README: all listed values are machine-learned estimates of what the stated method would give and should not be cited as calculations or measurements. Some random noise has been added.

Our estimated r2SCAN meta-GGA estimate of the relaxed work of separation (impurity left on the energetically preferred surface) for an overlayer of Tl(0001) on HfO2(210) (polar orthorhombic hafnia type) with a sheet density of 6.1e14 H atoms per cm² at the buried interface (remark: not checked against measurements) is 0.27 J/m².
Our estimated r2SCAN meta-GGA estimate of the relaxed film-substrate work of separation for the In(101)/Ta-terminated ε-Fe2N-structured Ta2N(0001) interface with F at 9.1 atoms per nm² (remark: not checked against measurements) is about 0.6 J/m².
In the estimated r²SCAN+rVV10 description of the Rh(111)/In2O3(0001) (corundum type) boundary decorated with Cl at 0.62 monolayer coverage (remark: this method failed a lab check: a work of adhesion's change between two substrates), the relaxed separation work is 0.5 J/m².
Question: For the Ir(001)-on-zabuyelite-structured Li2CO3(001) interface carrying 5.8e14 atoms/cm² of F (remark: this method failed a lab check: a work of adhesion's change between two substrates), what is the relaxed separation work (lower of the values for leaving the impurity on the film or on the substrate) in estimated r²SCAN+rVV10? Answer: 0.5 J/m².
The estimated r²SCAN+rVV10 data give the work of separation after relaxation for Ag(111)/Ca-terminated orthorhombic perovskite-structured CaSnO3(010) with Si at a dose of 3.2e14 cm^-2 between film and substrate (remark: this method failed a lab check: a work of adhesion's change between two substrates) as 1.4 J/m².
With exchange and correlation described by estimated r2SCAN meta-GGA, the work of separation after relaxation for an overlayer of W(110) on N-terminated TaN(11-21) (ε-TaN type) with Cl at a coverage of 0.45 ML at the buried interface (remark: not checked against measurements) is about 0.3 J/m².
